Estimated by a model fitted to DFT

## bixbyite yttrium oxide, Hf diffusing interstitially, +2 charge state
ML-predicted r²SCAN results
migration barrier: 2.12 eV